These calculated values have been blurred a little, so none is exact

According to approximate HSE06, an empty Al lattice site paired with Ca occupying one Al site at nearest-neighbour distance in wurtzite AlN [P63mc] (remark: the host may rearrange around Ca_Al–v_Al(0); Ca_Al–v_Al can rearrange into a lower defect; v_Al can rearrange into a lower defect) has a binding energy with pair and constituents neutral of 1.32 eV.
According to approximate HSE06, Au on Si's site next to interstitial vanadium (V, which isn't a vacancy) in diamond cubic Si [Fd-3m] has a pairing energy for n-type limit, E_F = E_c (positive if bound) of 2.44 eV.
According to approximate HSE06, the Sr monovacancy next to an interstitial H atom in tetragonal SrTiO3 (remark: sensitive to the host's soft mode; the perfect host can distort, which the reference lacks; the host may rearrange around v_Sr(0)) has a neutral-state association energy of 3.44 eV.
At the approximate HSE06 level, Si on the La sublattice next to a vacant O site in hexagonal La2O3 shows a binding energy (positive if they attract) (between neutral defects) of 0 eV.
At the approximate HSE06 level, a vacancy of N next to a vacancy of Si in Si2N2O [Cmc21] (remark: v_N–v_Si can rearrange into a lower defect; v_N can rearrange into a lower defect; v_Si can rearrange into a lower defect) shows an energy released by the reaction v_N(+1) + v_Si(0) → v_N–v_Si(+1) of 2.94 eV.
At the approximate HSE06 level, C on O's site next to Sr on Hf's site in polar orthorhombic HfO2 shows a binding energy of the pair in charge state 0 of 1.83 eV.
According to approximate HSE06, a nearest-neighbor pair of scandium replacing a gallium atom and iron in place of one gallium atom in wurtzite GaN has a binding energy (positive if they attract) (Fe_Ga(0) + Sc_Ga(0) → Fe_Ga–Sc_Ga(0)) of 0.47 eV.
At the approximate HSE06 level, substitutional N on the O sublattice next to a vacant In site in InGaZnO4 [P2/m] (an ordered alloy) (remark: the host may rearrange around v_In(0)) shows a complex binding energy, N_O(+1) + v_In(0) → N_O–v_In(+1) of 5.02 eV.